Estimates for ideal, clean interfaces

HfMo2(110) [Fd-3m] grown on RbDyO2(10-14) [R-3m] by ML-r2SCAN+rVV10 (remark: this method failed a lab check: work of separation) -> work of separation 1.87 J/m^2